Estimates for ideal, clean interfaces

{"compound": "film of hexagonal Ti₂AlC(0001) on rhombohedral Sr₃P₂O₈(0001)", "method": "ML-estimated r²SCAN+rVV10", "remark": "this method failed a lab check: work of separation", "work of separation [J/m²]": 0.65}
{"compound": "film of cubic cesium tellurium bromide (111) on trigonal CaZn₂P₂(0001)", "method": "ML-estimated r²SCAN+rVV10", "work of separation [J/m²]": 0.37}
{"compound": "film of rhombohedral manganese titanate (011̄2) on monoclinic AlGa₃N₄(010) [wurtzite (11-20)]", "method": "ML-estimated r²SCAN+rVV10", "work of separation [J/m²]": 2.64}
{"compound": "film of CaFe2O4-type strontium yttrium oxide (001) on chalcopyrite CuBS₂(101)", "method": "ML-estimated r²SCAN+rVV10", "work of separation [J/m²]": 0.96}
{"compound": "CuAu(101) on SrO(110) (rock salt structure)", "method": "ML-estimated r²SCAN+rVV10", "remark": "this method failed a lab check: a work of adhesion's change between two substrates", "work of separation [J/m²]": 1.16}
{"compound": "I41md TaAs(101) on R-3m CaCN2(11-20)", "method": "ML-estimated r²SCAN+rVV10", "remark": "this method failed a lab check: work of separation", "work of separation [J/m²]": 0.81}
{"compound": "film of trigonal Ni₂In₃(101̄0) on orthorhombic iron carbide (010)", "method": "ML-estimated r²SCAN+rVV10", "work of separation [J/m²]": 3.91}
{"compound": "film of α-V₃S(110) on tetragonal tungsten disilicide (001)", "method": "ML-estimated r²SCAN+rVV10", "work of separation [J/m²]": 3.68}
{"compound": "film of 1T'-MoTe₂(001) on tetragonal Ti₅Se₄(100)", "method": "ML-estimated r²SCAN+rVV10", "work of separation [J/m²]": 0.37}
{"compound": "P63/mmc Zn(0001) on P42/nmc HfO2(101)", "method": "ML-estimated r²SCAN+rVV10", "remark": "this method failed a lab check: work of separation", "work of separation [J/m²]": 0.58}
{"compound": "P63/mmc La(0001) on P4/mmm NbRu(101)", "method": "ML-estimated r²SCAN+rVV10", "work of separation [J/m²]": 3.02}
{"compound": "Pbam Ru5Si3(100) on Pnnm CaCl2(010)", "method": "ML-estimated r²SCAN+rVV10", "remark": "this method failed a lab check: work of separation", "work of separation [J/m²]": 0.78}